Si (111) contacted by Co2Si, with Al segregation by ML-r2SCAN with HSE06 band edges (remark: this method failed a lab check) => Schottky barrier height for electrons 0.5 eV
GaAsTeSe glass (atomic ratio Ga:As:Te:Se = 5:41:13:41) by ML-HSE06 hybrid DFT (remark: a learned potential made the glass) => predicted E_gap (excl. tail states) 1.8 eV
C-doped Al at 900 K by ML-r2SCAN meta-GGA => grain-boundary segregation free energy ΔG_seg -0.4 eV
CaFe2Si4O12 (space group C2) by ML-HSE06 hybrid DFT => high-frequency relative permittivity 3.2